# Properties predicted by machine learning for real and hypothetical materials (not simulated directly)

crystal & space group & system & functional & remark & result \\
\hline
CoGe2As4Pd & Pmmm, no. 47 & - & ML-r²SCAN+rVV10 & - & Drude plasma energy ħΩ_p 3.4 eV \\
amorphous MgSiLaON (21 at.% Mg, 15.6 at.% Si, 8 at.% La, 37.7 at.% O and 17.7 at.% N) & - & - & ML-r²SCAN+rVV10 & a learned potential made the glass & Young modulus 116 GPa \\
LiZn3BO5 & P1, no. 1 & - & ML-DFT (r2SCAN) & - & shear modulus of elasticity 51 GPa \\
Y-Pt-Zn compound Y4PtZn & F-43m, no. 216 & (110) facet & ML-DFT (r2SCAN) & - & γ_surf 1.2 J/m2 \\
amorphous niobium sodium lanthanum oxide (Na/(Nb+Na+La) = 0.34, La/(Nb+Na+La) = 0.16) & - & - & ML-r²SCAN with HSE06's shift & a learned potential made the glass; this method failed a lab check & estimated Tauc gap 4.5 eV \\
tetragonal ZrH2(101)/cubic ZnF2(110) contact, lattice match 3 & - & - & ML-r²SCAN+rVV10 with HSE06 band edges & this method failed a lab check & barrier height ΦBn 0.9 eV \\
Th-Fe-Ir-Rh compound ThFe4IrRh21 & P4/mmm, no. 123 & (100) facet & ML-DFT (r2SCAN) & - & work function 4.4 eV \\
β-ThCl4 & - & tantalum incorporated on the thorium sublattice (TaTh) & ML-hybrid DFT (HSE06) & further charges may be stable & trap level Et − Ev (0/-) 3.5 eV \\
Al3V3Mo4W2O24 & P1, no. 1 & - & ML-DFT (r2SCAN) & - & static k value 19 \\
cubic LiBr(100) on top of tetragonal PbTiO3(210) & - & - & ML-r²SCAN+rVV10 with HSE06 band edges & - & valence band offset Ev(LiBr) − Ev(PbTiO3) -0.5 eV \\
molybdenum gallium carbide (Mo2GaC) & P6_3/mmc, no. 194 & - & ML-DFT (r2SCAN) & - & Drude plasma energy ħΩ_p 5.2 eV \\
BaGe2As2 & P4_2mc, no. 105 & molybdenum incorporated on the arsenic sublattice (MoAs) & ML-DD-RSH-CAM & further charges may be stable & trap level Et − Ev (+/0) 0.1 eV \\
Sr2CuCd4Ge3 & P-4m2 & - & ML-DFT (r2SCAN) & - & Drude plasma energy ħΩ_p 3.7 eV \\
KBaCaH3S & I4mm, no. 107 & - & ML-DFT (r2SCAN) & - & formation energy per atom -1.0 eV per atom \\
Na2SrGeS4 (111) & Fmm2, no. 42 & from the bulk band edges & ML-DFT (r2SCAN) & - & E_vac − E_VBM 4.9 eV \\
calcium lanthanum oxide (CaLa2O2) & I4/mmm, no. 139 & - & ML-DFT (r2SCAN) & - & bulk elastic modulus 31 GPa \\
lead lanthanum oxide (PbLaO) & P4/nmm, no. 129 & (001) facet & ML-RPBE & - & N adsorption energy (RPBE) 0.4 eV \\
ZnxCd1−xSe (x = 0.4375)/In0.6875Al0.125Ga0.1875As heterostructure grown on InP(001) & - & - & ML-HSE06 with spin–orbit coupling & this method failed a lab check & conduction band offset Ec(In0.6875Al0.125Ga0.1875As) − Ec(Zn0.4375Cd0.5625Se) -0.2 eV \\
C14H8I2N4 & P21/c & - & ML-r²SCAN+rVV10 & - & shear modulus of elasticity 5 GPa \\
FeYS2F2 & P4mm, no. 99 & - & ML-hybrid DFT (HSE06) & - & high-frequency dielectric constant 6.9 \\
Cs2Gd6N2Te7 & C2/m, no. 12 & - & ML-hybrid DFT (HSE06) & - & estimated bandgap 1.5 eV \\
BiSbTe3 & P2/m, no. 10 & nitrogen incorporated on the bismuth sublattice (NBi) & ML-r²SCAN+rVV10 with HSE06 band edges & further charges may be stable & trap level Et − Ev (0/-) 0.2 eV \\
amorphous SiO2/HfO2 with an oxide layer of 75% P and 25% W & - & - & ML-DFT (r2SCAN) & a learned potential made the glass; this method failed a lab check; the HfO2 is largely crystalline & threshold voltage shift ΔVth -0.46 V \\
Zr15WO32 & Cm & (10-1) surface & ML-DFT (r2SCAN) & - & E_vac − E_VBM 3.9 eV \\